Property summary for Tb3Mg0.225Zn0.275SiS7: ML-estimated band gap, 2.5 eV.

Property summary for RuP2.4B0.6: ML-estimated band gap, 0.9 eV.

Property summary for Os0.61Ru0.39AsS: ML-estimated band gap, 0.70 eV.

Property summary for Li2NiSn2.85Ge0.15S8: ML-estimated band gap, 1.3 eV.

Property summary for CdO7Sb2W: ML-estimated band gap, 3.1 eV.

Property summary for Na1.88K0.12ZnSn2S6: ML-estimated band gap, 2.8 eV.

Property summary for CaPbO0.24S2.76: ML-estimated band gap, 1.7 eV.

Property summary for Nd0.23Bi0.77AsO4: ML-estimated band gap, 3.1 eV.

Property summary for Na0.98Li0.02Ge2Se4: ML-estimated band gap, 2.7 eV.

Property summary for BeIn3Rb3Se13Zn6: ML-estimated band gap, 2.1 eV.

Property summary for SrBe2As2: ML-estimated band gap, 1.5 eV.

Property summary for NaGeAsS3.94Se0.06: ML-estimated band gap, 2.4 eV.

Property summary for AsCrLiO4: ML-estimated band gap, 3.9 eV.

Property summary for Au2La4O18Sr7Zn2: ML-estimated band gap, 3.6 eV.

Property summary for BiFeO8V2: ML-estimated band gap, 1.4 eV.

Property summary for tetragonal BiSBr0.09I0.91 (P4/nmm): ML-estimated band gap, 1.5 eV.